Machine-learning estimates for possibly hypothetical materials:

Calculations on Pm-3m TbHg(110) on F-43m ScPtSb(110) with ML-r2SCAN+rVV10 with HSE06 band edges (remark: this method failed a lab check; 4f levels left out) yield a Schottky barrier to the conduction band of 0.77 eV.
Calculations on Nb(100)/YPO4(110) with ML-r2SCAN+rVV10 with HSE06 band edges (remark: this method failed a lab check) yield a Schottky barrier to the conduction band of 2.36 eV.
With ML-r2SCAN+rVV10 with HSE06 band edges, we obtain for PrMg2(100)/InGaSb2(001) [zincblende (100)] (remark: this method failed a lab check; 4f levels left out) a Schottky barrier to the conduction band of -0.03 eV.
Calculations on hexagonal Co(0001)/HfSe3(001) with ML-r2SCAN+rVV10 with HSE06 band edges (remark: this method failed a lab check) yield a Schottky barrier to the conduction band of 0.08 eV.
Calculations on Ti(0001)/PbClF(001) with ML-r2SCAN+rVV10 with HSE06 band edges (remark: this method failed a lab check) yield a Schottky barrier to the conduction band of 1.05 eV.
With ML-r2SCAN+rVV10 with HSE06 band edges, we obtain for Fm-3m Pd(100) on P4/mmm K2PtCl4(111) (remark: this method failed a lab check) a Schottky barrier to the conduction band of 0.94 eV.
Calculations on I4/mcm W2B(001) on P4/nmm PrOI(001) with ML-r2SCAN+rVV10 with HSE06 band edges (remark: this method failed a lab check; 4f levels left out) yield a Schottky barrier to the conduction band of 1.19 eV.
Calculations on Bi(0001)/Cu2HgSiS4(110) with ML-r2SCAN+rVV10 with HSE06 band edges (remark: this method failed a lab check) yield a Schottky barrier to the conduction band of 0.67 eV.
With ML-r2SCAN+rVV10 with HSE06 band edges, we obtain for Fe3C(110)/La2SiO5(100) (remark: this method failed a lab check) a Schottky barrier to the conduction band of 2.38 eV.
Calculations on hexagonal La(0001)/CaSc2O4(100) with ML-r2SCAN+rVV10 with HSE06 band edges (remark: this method failed a lab check) yield a Schottky barrier to the conduction band of 1.07 eV.
With ML-r2SCAN+rVV10 with HSE06 band edges, we obtain for P6/mmm YSi2(10-10) on Fm-3m HfO2(111) (remark: this method failed a lab check) a Schottky barrier to the conduction band of 1.52 eV.
With ML-r2SCAN+rVV10 with HSE06 band edges, we obtain for LiZn(100)/Sb2S3(100) (remark: this method failed a lab check) a Schottky barrier to the conduction band of 0.41 eV.
Calculations on YAg(111)/In2Si2O7(010) with ML-r2SCAN+rVV10 with HSE06 band edges (remark: this method failed a lab check) yield a Schottky barrier to the conduction band of 0.40 eV.
With ML-r2SCAN+rVV10 with HSE06 band edges, we obtain for Cd(0001)/Ca3SiO(001) (remark: this method failed a lab check) a Schottky barrier to the conduction band of 0.75 eV.
Calculations on Pt2Si(101)/Nb2O5(100) with ML-r2SCAN+rVV10 with HSE06 band edges (remark: this method failed a lab check) yield a Schottky barrier to the conduction band of 0.39 eV.
Calculations on Im-3m Fe(110) on P-6m2 InSe(0001) with ML-r2SCAN+rVV10 with HSE06 band edges (remark: this method failed a lab check) yield a Schottky barrier to the conduction band of 0.41 eV.
Calculations on I41md TaAs(001) on I-42d AgAlTe2(110) with ML-r2SCAN+rVV10 with HSE06 band edges (remark: this method failed a lab check) yield a Schottky barrier to the conduction band of 1.01 eV.
With ML-r2SCAN+rVV10 with HSE06 band edges, we obtain for TaN(10-10) (P-62m)/CaH2(001) (remark: this method failed a lab check) a Schottky barrier to the conduction band of 1.13 eV.
Calculations on I4/mmm In(001) on P4/nmm LaOF(001), fit 3 with ML-r2SCAN+rVV10 with HSE06 band edges (remark: this method failed a lab check) yield a Schottky barrier to the conduction band of 2.98 eV.
With ML-r2SCAN+rVV10 with HSE06 band edges, we obtain for ScGe(001)/SrGa2Te4(010) (remark: this method failed a lab check) a Schottky barrier to the conduction band of -0.14 eV.
With ML-r2SCAN+rVV10 with HSE06 band edges, we obtain for TaB2(10-12)/triclinic HfZrO4(110) [baddeleyite (110)], coincidence cell 4 (remark: this method failed a lab check) a Schottky barrier to the conduction band of 1.37 eV.
With ML-r2SCAN+rVV10 with HSE06 band edges, we obtain for Fm-3m ZrB12(100) on Pm-3m Ca3SnO(110) (remark: this method failed a lab check) a Schottky barrier to the conduction band of 0.62 eV.
Calculations on P21/m Pt6Si5(001) on Pnma La2TiO5(100) with ML-r2SCAN+rVV10 with HSE06 band edges (remark: this method failed a lab check) yield a Schottky barrier to the conduction band of 1.33 eV.
With ML-r2SCAN+rVV10 with HSE06 band edges, we obtain for Nb5N6(0001)/As2O5(101) (remark: this method failed a lab check) a Schottky barrier to the conduction band of 0.22 eV.